Approximate values from a learned model.

Formula	Symmetry	System	Theory	Remark	Charge-state transition level (1+/0) referenced to the VBM [eV]
cubic AlN	Fm$\bar{3}$m	Ti incorporated on the Al sublattice	ML-HSE06	further charges may be stable	2.61